Estimated by a model fitted to DFT

formula & functional & remark & interfacial work of separation [J/m²] \\
\hline
CeO$_{2}$(111)/BaTiSi$_{3}$O$_{9}$(0001) interface & ML-predicted r2SCAN+rVV10 & - & 1.55 \\
FeSn(10$\bar{1}$0)/MgB$_{9}$N(10$\bar{1}$1) interface & ML-predicted r2SCAN+rVV10 & this method failed a lab check: work of separation & 2.21 \\